Properties predicted by machine learning for real and hypothetical materials (not simulated directly)

Q: What does ML-DFT-r2SCAN give for CsO₈P₂Pa (No. 147)?
A: The hole effective mass in the ab plane is 5.1 m_e.

Task: estimate the ML-DFT-r2SCAN result for CdGa2SnO6 (R-3).
Answer: hole effective mass in the ab plane 2.99 m_e

Q: What does ML-DFT-r2SCAN give for Cs3La(AsO4)2 (P-3m1)?
A: The hole effective mass in the ab plane is 9.9 m_e.

Task: estimate the ML-r²SCAN+U result for Ba3Mn2PdO9 (R-3m).
Answer: hole effective mass in the ab plane 5.2 m_e

Task: estimate the ML-r²SCAN+rVV10 result for FeI₁₂Tb₇ (No. 148).
Answer: hole effective mass in the ab plane 2.48 m_e

Q: What does ML-DFT-r2SCAN give for KO₇S₂Sc (No. 166)?
A: The hole effective mass in the ab plane is 3.7 m_e.

Task: estimate the ML-DFT-r2SCAN result for Cu2HgPS4 (I-42m).
Answer: hole effective mass in the ab plane 0.93 m_e

Task: estimate the ML-r²SCAN+U result for Ca₈Ni₃O₂₈Si₈Zn (No. 81).
Answer: hole effective mass in the ab plane 16.2 m_e

Q: What does ML-r²SCAN+rVV10 give for CdK₄Sb₂ (No. 166)?
A: The hole effective mass in the ab plane is 3.2 m_e.

Task: estimate the ML-DFT-r2SCAN result for ErCuSc4S8 (R3m).
Answer: hole effective mass in the ab plane 3.07 m_e

Q: What does ML-DFT-r2SCAN give for O₆PtSn₂ (No. 136)?
A: The hole effective mass in the ab plane is 2.98 m_e.

Task: estimate the ML-DFT-r2SCAN result for In₄Li₃Mg₈P₆Sb₃ (No. 148).
Answer: hole effective mass in the ab plane 0.62 m_e

Task: estimate the ML-DFT-r2SCAN result for CsLi₆NbO₆ (No. 166).
Answer: hole effective mass in the ab plane 1.53 m_e

Task: estimate the ML-r²SCAN+rVV10 result for Br₂CeCl₄Cs₂ (No. 139).
Answer: hole effective mass in the ab plane 2.97 m_e

Task: estimate the ML-DFT-r2SCAN result for Be₃Ge₂O₇ (No. 139).
Answer: hole effective mass in the ab plane 2.14 m_e

Task: estimate the ML-r²SCAN+U result for B₃FeO₇Se (No. 107).
Answer: hole effective mass in the ab plane 4.8 m_e

Task: estimate the ML-DFT-r2SCAN result for Ca2CdAs2 (P3m1).
Answer: hole effective mass in the ab plane 0.52 m_e

Q: What does ML-DFT-r2SCAN give for Rb4CdV5O15F (P4)?
A: The hole effective mass in the ab plane is 7.5 m_e.

Q: What does ML-r²SCAN+rVV10 give for Lu₃O₆Rh (No. 148)?
A: The hole effective mass in the ab plane is 4.7 m_e.

Q: What does ML-DFT-r2SCAN give for CuAuNb2S4 (P-3m1)?
A: The hole effective mass in the ab plane is 0.62 m_e.

Task: estimate the ML-r²SCAN+rVV10 result for Ag₃Hg₂In₃S₈ (No. 81).
Answer: hole effective mass in the ab plane 1.06 m_e

Q: What does ML-r²SCAN+U give for Cr₄O₉Pb₂ (No. 165)?
A: The hole effective mass in the ab plane is 2.16 m_e.

Q: What does ML-r²SCAN+rVV10 give for Br₂F₂HgTl₂ (No. 139)?
A: The hole effective mass in the ab plane is 1.01 m_e.

Q: What does ML-DFT-r2SCAN give for PbCrHfO6 (P312)?
A: The hole effective mass in the ab plane is 2.73 m_e.